Estimates from a network trained on simulations (not simulated directly):

Task: estimate the ML-r2SCAN meta-GGA result for Al8Fe10Ga3Mn2Pd5 (Pbam).
Answer: plasma energy ħω_p 3.20 eV

Q: What does ML-r2SCAN meta-GGA give for Pt3Co2Ni (Pm)?
A: The plasma energy ħω_p is 5.91 eV.

Task: estimate the ML-r2SCAN meta-GGA result for Ca3In3Ir2 (Pnma).
Answer: plasma energy ħω_p 2.92 eV

Q: What does ML-r2SCAN meta-GGA give for Y2PdCu6 (Fm-3m)?
A: The plasma energy ħω_p is 4.67 eV.

Task: estimate the ML-r2SCAN meta-GGA result for NiPtSi4 (P4/mmm).
Answer: plasma energy ħω_p 5.26 eV

Task: estimate the ML-r2SCAN meta-GGA result for BaFPV (P4/nmm).
Answer: plasma energy ħω_p 2.06 eV

Q: What does ML-r2SCAN+rVV10 give for GaSe5SnSr2 (Cmc2_1)?
A: The plasma energy ħω_p is 1.78 eV.

Q: What does ML-r2SCAN meta-GGA give for Hf16Al8Zn6CuAu2 (Immm)?
A: The plasma energy ħω_p is 2.29 eV.

Task: estimate the ML-r2SCAN meta-GGA result for F4Fe2La2Na3 (P2/m).
Answer: plasma energy ħω_p 1.58 eV

Q: What does ML-r2SCAN meta-GGA give for GaPb3Tm5 (P6_3/mcm)?
A: The plasma energy ħω_p is 2.38 eV.

Task: estimate the ML-r2SCAN meta-GGA result for Ba3Cu8Hf16Sb (P422).
Answer: plasma energy ħω_p 2.07 eV

Q: What does ML-r2SCAN meta-GGA give for Pd2PtY3Zn3 (P-62m)?
A: The plasma energy ħω_p is 3.90 eV.

Task: estimate the ML-r2SCAN meta-GGA result for Y3Pd3InZr2 (Cmcm).
Answer: plasma energy ħω_p 2.49 eV

Task: estimate the ML-r2SCAN meta-GGA result for Ag4CaLa7Zn12 (Pnma).
Answer: plasma energy ħω_p 2.19 eV

Q: What does ML-r2SCAN meta-GGA give for PtRh2Y (R-3m)?
A: The plasma energy ħω_p is 3.52 eV.

Task: estimate the ML-r2SCAN meta-GGA result for AgGaIn6 (I4/mmm).
Answer: plasma energy ħω_p 8.44 eV